Estimated by a model fitted to DFT

With ML-HSE, we obtain for a Ge_Ga-O_As pair in GaAs (gallium arsenide) (remark: shallow levels aren't counted) a transition level below conduction band (+2/0) of 1.02 eV.
Calculations on Te on Sb's site next to Zr on Ga's site in zinc-blende GaSb (space group F-43m) with ML-HSE (remark: shallow levels aren't counted) yield a transition level below conduction band (+2/0) of 0.2 eV.
With surrogate HSE, we obtain for a Cd_Si-Zn_Si pair in 4H-SiC (remark: shallow levels aren't counted) a transition level below conduction band (-3/-4) of 0.64 eV.
With estimated HSE, we obtain for a Sn_Al-Zr_Al pair in AlN (aluminum nitride) (remark: shallow levels aren't counted) a transition level below conduction band (+2/0) of 1.95 eV.
With surrogate HSE, we obtain for a Ca_Si-Sc_Si pair in alpha-quartz SiO₂ (remark: shallow levels aren't counted) a transition level below conduction band (0/-1) of 5.58 eV.
With ML-predicted HSE, we obtain for a La_Si-Sn_Si pair in β-Si₃N₄ (space group No. 176) (remark: shallow levels aren't counted) a transition level below conduction band (+1/0) of 5.16 eV.
Calculations on an Al_Hf-Naᵢ pair in o-HfO₂ (space group No. 29) with ML-HSE (remark: shallow levels aren't counted) yield a transition level below conduction band (+1/0) of 5.4 eV.
Calculations on an Al_B-W_B pair in hexagonal BN with ML-estimated HSE (remark: shallow levels aren't counted) yield a transition level below conduction band (0/-1) of 1.2 eV.
Calculations on Zn on C's site next to a vacancy of C in C (space group Fd-3m) with surrogate HSE (remark: shallow levels aren't counted) yield a transition level below conduction band (0/-1) of 3.44 eV.
Calculations on a Cuᵢ-Mnᵢ pair in Si with estimated HSE (remark: shallow levels aren't counted) yield a transition level below conduction band (+2/+1) of 0.62 eV.
Calculations on a P_Te-Clᵢ pair in CdTe (cadmium telluride) with surrogate HSE (remark: shallow levels aren't counted) yield a transition level below conduction band (0/-2) of 0.47 eV.
Calculations on an In_Y-Yᵢ pair in cubic Y₂O₃ (space group No. 206) with ML-predicted HSE (remark: shallow levels aren't counted) yield a transition level below conduction band (+3/+1) of 1.71 eV.